ML estimates for known or invented materials:

[ML-r2SCAN+rVV10] P3121 AlPO4(0001) on P-4m2 AlInP2(100) [zincblende (110)] (remark: this method failed a lab check): work per unit area to separate the interface into two free surfaces = 1.42 J/m²
[ML-r2SCAN+rVV10] FeAl3Si2(110) (Pbcn)/YGe3(010) (Cmcm) (remark: this method failed a lab check): work per unit area to separate the interface into two free surfaces = 2.70 J/m²
[ML-r2SCAN+rVV10] AgCoO2(0001) (P6_3/mmc)/Ge(100) (Fd-3m), lattice match 2 (remark: this method failed a lab check): work per unit area to separate the interface into two free surfaces = 2.20 J/m²
[ML-r2SCAN+rVV10] RuP2(010) (Pnnm)/HfS3(001) (P2_1/m) (remark: this method failed a lab check): work per unit area to separate the interface into two free surfaces = 0.34 J/m²